Output of a DFT surrogate (not calculations)

HgBeS₂ (space group I4̄2d) | ML-HSEsol | heat of formation -0.70 eV atom⁻¹
ZnWF₆ (space group R3̄) | ML-r2SCAN+U | heat of formation -2.67 eV atom⁻¹
RaSe₃S₄ (space group P3) | ML-r2SCAN+rVV10 | heat of formation -0.56 eV atom⁻¹
Li₂PdSb (space group F4̄3m) | ML-PBEsol | heat of formation -0.65 eV atom⁻¹